Machine-learning estimates, not calculations

compound & space group & case & method & result \\
\hline
monoclinic zirconium dioxide & P2_1/c & tungsten-on-zirconium substitution complexed with a strontium-on-zirconium substitution & ML-predicted HSE06 & pair binding energy (positive means attraction) for EF at midgap 1.13 eV \\
β-silicon nitride & - & potassium in an interstitial position complexed with a silicon vacancy & ML-predicted HSE06 & pair binding energy (positive means attraction) for neutral defects 6.87 eV \\